# Machine-learning estimates (not first-principles results)

crystal	symmetry	case	method	result
CuCr2InSe4	I-42m	-	ML-r²SCAN	equivalent Debye temperature for the first phonon frequency moment 294 K
BeHgO$_{2}$	R$\bar{3}$m, #166	at a temperature of 300 K	ML-r²SCAN	median v$_{g}$ of heat-carrying phonons 3.56 km s⁻¹
ClMoO$_{4}$Sm	C2/m, #12	at a temperature of 300 K	ML-r²SCAN	κ$_{L}$ at 100 nm grain size 1.66 W/(m K)
CeCd7Si10P14N5	Cmcm	-	ML-r²SCAN	effective mass of the hole polaron 2.43 mₑ
In$_{5}$Mg	C2/m, #12	-	ML-r²SCAN	Debye temperature T$_{D}$ 122 K
ORhV$_{4}$	Cmcm, #63	-	ML-r²SCAN	maximum plasma frequency 3.43 eV
Li2Cr(SiO3)(PO4)	P21	-	ML-r²SCAN+U	VB1–VB2 splitting in the spin channel of the VBM 0.009 eV
SrZn15S16	P21	-	ML-r²SCAN+rVV10	estimated min. direct gap 2.55 eV
Rb2TeBr6	Fm-3m	-	ML-r²SCAN+rVV10	Ranganathan–Ostoja-Starzewski anisotropy index 0.45
AsBe$_{3}$H$_{3}$P$_{2}$Sr$_{3}$	P$\bar{1}$, #2	-	ML-r²SCAN	energy offset between the first and second valence bands 0.099 eV
GaMg$_{3}$Sr$_{4}$	P4/mmm, #123	-	ML-r²SCAN	interband part of Im ε(ω) at a photon energy of 1.5 eV 10.9
GaPtSi	P1, #1	-	ML-r²SCAN	maximum plasma frequency 5.26 eV
InMg$_{2}$Rh$_{4}$Sn	P4/mmm, #123	-	ML-r²SCAN	Poisson coefficient 0.272
C$_{3}$Mn$_{2}$	C2/m, #12	-	ML-r²SCAN	spin-orbit-corrected formation energy per atom 0.16 eV atom⁻¹
CF$_{5}$Ge$_{2}$O$_{2}$Y$_{5}$	P2$_{1}$/m, #11	-	ML-r²SCAN	⟨ε$_{2}$^inter⟩ (800–2500 nm) 1.7
Mg$_{8}$Na$_{6}$O$_{11}$	P$\bar{1}$, #2	-	ML-r²SCAN	ω$_{LO}$,max at Γ 713 1/cm